Approximate values: calculated results with some random noise added.

Note on BN on SnO: conduction-band offset (BN minus SnO) with approximate r2SCAN+rVV10 with HSE06 band edges is 1.0 eV.
The conduction-band offset (AlOCl minus Mo0.25W0.75S2) for a bilayer with AlOCl on top of W0.75Mo0.25S2, according to approximate r2SCAN+rVV10 with HSE06 band edges, is about 2.60 eV.
Modelling a bilayer with MoSTe on top of WSi2N4 with approximate r2SCAN+rVV10 with HSE06 band edges, one finds that the conduction-band offset (MoSTe minus WSi2N4) is about -0.27 eV.
The predicted conduction-band offset (PtTe2 minus MoTe2) for a bilayer with PtTe2 on top of MoTe2, using approximate r2SCAN+rVV10 with HSE06 band edges, is about -0.28 eV.
When a bilayer with BiI3 on top of In2Se3-down is treated with approximate r2SCAN+rVV10 with HSE06 band edges, the conduction-band offset (BiI3 minus In2Se3-down) is about -0.82 eV.
Checked the approximate r2SCAN+rVV10 with HSE06 band edges conduction-band offset (GaSe minus BiOI) for a bilayer with GaSe on top of BiOI and got about 1.31 eV.
Note that the approximate r2SCAN+rVV10 with HSE06 band edges conduction-band offset (ZrSSe minus Mo0.5W0.5Se2) for a bilayer with ZrSSe on top of W0.5Mo0.5Se2 is -1.3 eV.
[approximate r2SCAN+rVV10 with HSE06 band edges] The conduction-band offset (MoS2 minus MoTeSe) for a bilayer with MoS2 on top of MoTeSe is 0.3 eV.
Based on approximate r2SCAN+rVV10 with HSE06 band edges, the conduction-band offset (WSi2N4 minus HfSe3) for WSi2N4 on HfSe3 is estimated at 1.19 eV.
The approximate r2SCAN+rVV10 with HSE06 band edges functional places the conduction-band offset (HfNI minus phosphorene) for HfNI on phosphorene at -0.6 eV.
Checked the approximate r2SCAN+rVV10 with HSE06 band edges conduction-band offset (Mo0.5W0.5Se2 minus PtS2) for a bilayer with W0.5Mo0.5Se2 on top of PtS2 and got 0.77 eV.
The predicted conduction-band offset (ZrNBr minus MoSe2) for a bilayer with ZrNBr on top of MoSe2, using approximate r2SCAN+rVV10 with HSE06 band edges, is -0.43 eV.
For a bilayer with MoSTe on top of GaSe, the conduction-band offset (MoSTe minus GaSe) expected from approximate r2SCAN+rVV10 with HSE06 band edges is 0.1 eV.
For the conduction-band offset (MoSeTe minus MoSe2) of a bilayer with MoSeTe on top of MoSe2, approximate r2SCAN+rVV10 with HSE06 band edges yields 0.28 eV.
If approximate r2SCAN+rVV10 with HSE06 band edges is used for a bilayer with MoSi2N4 on top of WTeSe, the resulting conduction-band offset (MoSi2N4 minus WTeSe) is 0.44 eV.
With exchange and correlation described by approximate r2SCAN+rVV10 with HSE06 band edges, the conduction-band offset (LaOCl minus SnS) for a bilayer with LaOCl on top of SnS is about 0.52 eV.
Entry for a bilayer with MgAl2Se4 on top of MoTeS: approximate r2SCAN+rVV10 with HSE06 band edges conduction-band offset (MgAl2Se4 minus MoTeS) = about 1.32 eV.
Our approximate r2SCAN+rVV10 with HSE06 band edges estimate of the conduction-band offset (PtS2 minus MoO3) for a bilayer with PtS2 on top of MoO3 (remark: unreliable, as it has next to no gap) is 2.0 eV.
